Estimates for ideal, clean interfaces

Task: estimate the ML-r2SCAN+rVV10 result for a Rh(110)/V6Si5(011) stack.
Answer: work of separation 5.3 J/m²

Task: estimate the ML-r2SCAN+rVV10 result for a Ti3B4(001)/In4Te3(010) stack (remark: this method failed a lab check: work of separation).
Answer: work of separation 1.1 J/m²

Task: estimate the ML-r2SCAN+rVV10 result for a Hf5Si3(10-10)/ZnSnP2(110) stack (remark: this method failed a lab check: work of separation).
Answer: work of separation 2.8 J/m²

Q: What does ML-r2SCAN+rVV10 give for a Cu2O(110)/HgI2(001) stack?
A: The work of separation is 0.8 J/m².

Q: What does ML-r2SCAN+rVV10 give for a VN(100)/LuMg(111) stack?
A: The work of separation is 2 J/m².

Q: What does ML-r2SCAN+rVV10 give for Re(0001) on Li2O(110) (antifluorite structure) (remark: this method failed a lab check: a work of adhesion's change between two substrates)?
A: The work of separation is 1.4 J/m².

Q: What does ML-r2SCAN+rVV10 give for a Co2AlSi2(0001)/ScSe(100) stack?
A: The work of separation is 2 J/m².

Q: What does ML-r2SCAN+rVV10 give for a BiO2(100)/Ca3Ti2O7(110) stack?
A: The work of separation is 0.9 J/m².

Q: What does ML-r2SCAN+rVV10 give for a Ti2AlN(0001)/HoHg(100) stack?
A: The work of separation is 3.3 J/m².

Task: estimate the ML-r2SCAN+rVV10 result for a Rh(111)/Pt(110) stack.
Answer: work of separation 4.2 J/m²

Q: What does ML-r2SCAN+rVV10 give for an Al(111)/SnNb2O6(100) stack (remark: this method failed a lab check: work of separation)?
A: The work of separation is 0.5 J/m².

Q: What does ML-r2SCAN+rVV10 give for an AgLaOS(001)/KrF2(112) stack?
A: The work of separation is 1.1 J/m².

Task: estimate the ML-r2SCAN+rVV10 result for Pt3Sn(111) on Si-ended Ti3SiC2(0001) (312 MAX structure) (remark: this method has passed no lab check, and failed one on pairs that react).
Answer: work of separation 3.7 J/m²

Q: What does ML-r2SCAN+rVV10 give for Pm-3m LaPd3(100) on P63/mmc Hf3Al3C5(0001)?
A: The work of separation is 4 J/m².

Q: What does ML-r2SCAN+rVV10 give for a Pb(100)/Cu2CdSnS4(001) stack (remark: this method failed a lab check: work of separation)?
A: The work of separation is 0.5 J/m².

Task: estimate the ML-r2SCAN+rVV10 result for Cmce P(010) on C2/m Sc2Si2O7(010).
Answer: work of separation 0.4 J/m²

Task: estimate the ML-r2SCAN+rVV10 result for a Si2CN4(100)/ZnWO4(010) stack.
Answer: work of separation 1.5 J/m²

Task: estimate the ML-r2SCAN+rVV10 result for a LaP(100)/Sb2Te2Se(0001) stack.
Answer: work of separation 0.4 J/m²

Q: What does ML-r2SCAN+rVV10 give for P63/mmc Pm(0001) on Fm-3m K2Se(111) (remark: this method failed a lab check: work of separation)?
A: The work of separation is 0.4 J/m².

Q: What does ML-r2SCAN+rVV10 give for Cr(110) on a SiC(110) (zinc blende structure) substrate (remark: this method failed its lab check)?
A: The work of separation is 3.8 J/m².

Task: estimate the ML-r2SCAN+rVV10 result for Pmmn TaNi3(010) on Fm-3m BaF2(110) (remark: this method failed a lab check: work of separation).
Answer: work of separation 1.2 J/m²

Q: What does ML-r2SCAN+rVV10 give for I4/mmm NbPd3(101) on C2/m TaSb2(001)?
A: The work of separation is 4 J/m².

Q: What does ML-r2SCAN+rVV10 give for a triclinic HfZrO4(101) [baddeleyite (-101)]/InPO4(010) stack?
A: The work of separation is 1.9 J/m².

Q: What does ML-r2SCAN+rVV10 give for an YCu5(10-10)/MnF2(101) stack (remark: this method failed a lab check: work of separation)?
A: The work of separation is 1.8 J/m².